Estimates from a network trained on simulations for known or invented materials (not first-principles results)

rhombohedral ZrCu7PdRh2 (R-3m) | ML-DFT-r2SCAN | electron spin polarisation at εF: -11 %
monoclinic EuGd3(BO3)4 (C2) | ML-r²SCAN shifted to the HSE06 gap | Abbe coefficient: 17.8
monoclinic C7H7BrN2O (P2_1) | ML-r²SCAN+rVV10 | predicted minimum direct band gap: 3.55 eV
orthorhombic NaMgSiSe3(SeH) (P2_12_12_1), evaluated at temperature T = 300 K | ML-DFT-r2SCAN | lattice thermal diffusivity αL: 0.47 mm²/s
cubic CdSe(110)/Mg3NF3(100) heterojunction | ML-r²SCAN+rVV10 with HSE06 band edges | conduction band offset of CdSe with respect to Mg3NF3: -2.89 eV
orthorhombic LiBiPtO3 (P2_12_12_1) | ML-DFT-HSE06 | predicted minimum direct band gap: 2.45 eV
Sr6Al7O16F (I-42d) | ML-r²SCAN shifted to the HSE06 gap | limiting efficiency of a 0.5-micrometre-thick solar cell based on the direct absorption spectrum: 0.1 %
Sc3AlC4 (Immm) | ML-DFT-r2SCAN | reflectance (λ = 633 nm): 42.8 %
cubic CaYMgAl (F-43m) | ML-DFT-r2SCAN | Im ε_inter at ħω = 1.5 eV: 18.8
trigonal Lu18V2Pd3Ru3W8 (P3m1) | ML-DFT-r2SCAN | Im ε_inter at ħω = 1.25 eV: 32.7
orthorhombic BaZrSc2SnTe8 (Pca2_1) | ML-r²SCAN+rVV10 | vibrational contribution to the free energy at 600 K: -229 meV atom⁻¹
Mn3Ir (P4/mmm) | ML-DFT-r2SCAN | bulk modulus B: 139 GPa
BaAs2 (P21/c), Ge on As's site, in the growth that favours it most | ML-r²SCAN with HSE06 band edges (remark: further charges may be stable) | formation energy at the VBM for charge state 0: 0.97 eV
tetragonal SbBO4 (I4_1/amd) | ML-DFT-r2SCAN | hole effective mass along c: 3.0 mₑ
orthorhombic Ca2CdSbP (Cmc2_1) | ML-r²SCAN+rVV10 shifted to the HSE06 gap | predicted offset of the absorption onset above the band gap: 0.515 eV
ScCoIrPb2 (I-4m2) | ML-DFT-r2SCAN | (ρλ)_max (worst transport axis): 32.3 ×10⁻¹⁶ Ω m²